# Learned estimates of DFT results for materials that may not exist

## monoclinic Cu2ZnSiS4 (copper zinc silicon sulfide) in Pc
ML-DD-r2SCANH with spin-orbit coupling results
offset of the lowest direct gap above the band gap computed with DD-r²SCANH: 0.000 eV

## orthorhombic Rb2Nb2Bi2SeS6 in I222
ML-DD-r2SCANH with spin-orbit coupling results
offset of the lowest direct gap above the band gap computed with DD-r²SCANH: 0.068 eV

## BeBSiN3 in P21
ML-DD-r2SCANH results
offset of the lowest direct gap above the band gap computed with DD-r²SCANH: 0.222 eV

## monoclinic LaScBr3 in C2/m
ML-DD-r2SCANH results
offset of the lowest direct gap above the band gap computed with DD-r²SCANH: 0.086 eV

## orthorhombic Ti2Si3O10 in Cmmm
ML-DD-r2SCANH with spin-orbit coupling results
offset of the lowest direct gap above the band gap computed with DD-r²SCANH: 0.021 eV

## orthorhombic MgGa2Se4 (magnesium gallium selenide) in Pbam
ML-DD-r2SCANH with spin-orbit coupling results
offset of the lowest direct gap above the band gap computed with DD-r²SCANH: 0.006 eV

## orthorhombic SrLaIn3O7 in Cmm2
ML-DD-r2SCANH with spin-orbit coupling results
offset of the lowest direct gap above the band gap computed with DD-r²SCANH: 0.026 eV

## rhombohedral PoSi2N4 in R3m
ML-DD-r2SCANH with spin-orbit coupling results
offset of the lowest direct gap above the band gap computed with DD-r²SCANH: 0.186 eV

## tetragonal ZnCeN2 in P41212
ML-DD-r2SCANH with spin-orbit coupling results
offset of the lowest direct gap above the band gap computed with DD-r²SCANH: 0.045 eV

## tetragonal Mg2SeS in P-4m2
ML-DD-r2SCANH with spin-orbit coupling results
offset of the lowest direct gap above the band gap computed with DD-r²SCANH: 0.003 eV

## monoclinic KAlTiO4 in P21/m
ML-DD-r2SCANH with spin-orbit coupling results
offset of the lowest direct gap above the band gap computed with DD-r²SCANH: 0.044 eV

## cubic CoNiClF3 in P213
ML-DD-r2SCANH with spin-orbit coupling results
offset of the lowest direct gap above the band gap computed with DD-r²SCANH: 0.019 eV

## trigonal LaSbSi2As8S6 in P3
ML-DD-r2SCANH with spin-orbit coupling results
offset of the lowest direct gap above the band gap computed with DD-r²SCANH: 0.200 eV

## orthorhombic CuPtSbS3 in P212121
ML-DD-r2SCANH with spin-orbit coupling results
offset of the lowest direct gap above the band gap computed with DD-r²SCANH: 0.048 eV

## rhombohedral SiH2 in R-3m
ML-DD-r2SCANH with spin-orbit coupling results
offset of the lowest direct gap above the band gap computed with DD-r²SCANH: 0.258 eV

## monoclinic Ba2OSe in C2/m
ML-DD-r2SCANH with spin-orbit coupling results
offset of the lowest direct gap above the band gap computed with DD-r²SCANH: 0.029 eV

## rhombohedral NaVO3 (sodium metavanadate) in R-3
ML-DD-r2SCANH results
offset of the lowest direct gap above the band gap computed with DD-r²SCANH: 0.038 eV

## orthorhombic CaBi2Nb2Se9 in Cmc21
ML-DD-r2SCANH with spin-orbit coupling results
offset of the lowest direct gap above the band gap computed with DD-r²SCANH: 0.066 eV

## monoclinic KAl2SbO6 in P2/m
ML-DD-r2SCANH with spin-orbit coupling results
offset of the lowest direct gap above the band gap computed with DD-r²SCANH: 0.070 eV

## SnGeF6 in Cc
ML-DD-r2SCANH with spin-orbit coupling results
offset of the lowest direct gap above the band gap computed with DD-r²SCANH: 0.094 eV

## Np4GePb7S16 in R3
ML-DD-r2SCANH with spin-orbit coupling results
offset of the lowest direct gap above the band gap computed with DD-r²SCANH: 0.038 eV

## triclinic Zn2MoSiN4 in P1
ML-DD-r2SCANH with spin-orbit coupling results
offset of the lowest direct gap above the band gap computed with DD-r²SCANH: 0.239 eV

## LiHg2AlS4 in I-42m
ML-DD-r2SCANH with spin-orbit coupling results
offset of the lowest direct gap above the band gap computed with DD-r²SCANH: 0.005 eV

## tetragonal SrSc2Ag10F22 in I4/mmm
ML-DD-r2SCANH with spin-orbit coupling results
offset of the lowest direct gap above the band gap computed with DD-r²SCANH: 0.015 eV